Estimates, from a fitted model

Update: YCr₃B₄O₁₂ ML-estimated electronic dielectric constant is 3.79.